Machine-learning estimates, not calculations

We ran surrogate HSE06 on a vacant O site paired with Be on the Hf sublattice at nearest-neighbour distance in o-HfO2 (Pca21) (remark: shallow levels aren't counted) and found that its thermodynamic charge transition level (0/-1) from the valence band is 4.65 eV.

When the first-neighbour pair formed by one Ni atom in place of a host Cu atom and a vacancy on the O sublattice in cuprite (Cu2O) is calculated with estimated HSE06 (remark: shallow levels aren't counted), the position of the 0/-1 level above the VBM is 1.71 eV.

When one Nb atom in place of a host Zn atom in the first coordination shell of one Mg atom in place of a host Zn atom in wurtzite ZnO (P63mc) is calculated with ML-estimated HSE06 (remark: shallow levels aren't counted), the thermodynamic +3/+2 level above the valence band is 1.51 eV.

When C at a Si site paired with C on the Si site in beta-Si3N4 (P63/m) is calculated with estimated HSE06 (remark: shallow levels aren't counted), the +1/0 level, VBM-referenced is 1.32 eV.

When Mn on In's site next to Zn on In's site in bixbyite In2O3 is calculated with ML-HSE06 (remark: shallow levels aren't counted), the transition level above valence band (0/-1) is 1.94 eV.

We ran estimated HSE06 on a nearest-neighbor pair of substitutional Sn on the O sublattice and substitutional Si on the O sublattice in alpha-SnO (P4/nmm) (remark: shallow levels aren't counted) and found that its (+4/+3) level measured from the valence band maximum is 0.21 eV.

When an extra Cu atom between lattice sites in the first coordination shell of the Na_Si substitutional defect in 3C-SiC is calculated with ML-estimated HSE06 (remark: shallow levels aren't counted), the ε(+1/0) above the valence band maximum is 0.25 eV.

We ran surrogate HSE06 on N substituting for O directly beside Zn substituting for Ge in α-quartz GeO2 (P3121) (remark: shallow levels aren't counted) and found that its +1/0 level relative to the VBM is 2.21 eV.

When a complex of carbon at an oxygen site and silicon substituting for zirconium in Hf0.5Zr0.5O2 in hafnia's polar orthorhombic form, with Hf and Zr in alternate (001) planes is calculated with ML-estimated HSE06 (remark: shallow levels aren't counted), the ε(+2/+1) above the valence band maximum is 3.42 eV.

When an empty As lattice site immediately neighbouring a single K atom replacing B in cubic BAs is calculated with estimated HSE06 (remark: shallow levels aren't counted), the ε(-1/-2) − E_V is 1.67 eV.

We ran ML-predicted HSE06 on Sn on Cd's site next to Zr on Cd's site in zinc-blende CdTe (F-43m) (remark: shallow levels aren't counted) and found that its location of ε(+4/+2) above the valence band edge is 0.31 eV.

When a H_i interstitial beside a Be_i interstitial in zinc-blende GaP is calculated with estimated HSE06 (remark: shallow levels aren't counted), the transition level above valence band (+3/+1) is 0 eV.

When substitutional Na on the Si site directly beside the Si vacancy in silicon is calculated with ML-predicted HSE06 (remark: shallow levels aren't counted), the ε(-1/-2) referenced to the valence band edge is 1.12 eV.

We ran ML-estimated HSE06 on interstitial Cu beside Te on the O site in cassiterite (SnO2) (remark: shallow levels aren't counted) and found that its ε(+2/+1) above the valence band maximum is 1.55 eV.

When a Bi atom occupying a C site beside an Al atom occupying a C site in cubic diamond (C) is calculated with surrogate HSE06 (remark: shallow levels aren't counted), the location of ε(+2/+1) above the valence band edge is 1.24 eV.

When a Fe atom at an interstitial site beside Mg in place of one B atom in cubic BN is calculated with surrogate HSE06 (remark: shallow levels aren't counted), the +1/0 level relative to the VBM is 2.49 eV.